Q: What does ML-r2SCAN give for Au1 C1 Hf2 (R-3m, rhombohedral)?
A: The K0 is 169 GPa.